Estimates from a network trained on simulations for materials that may not exist (not calculations):

According to ML-r²SCAN, a neutral cobalt vacancy (VCo) in La₆Co₂Rh (space group P3̄1m, #162) (Co-rich) has a ΔEf of 0.32 eV.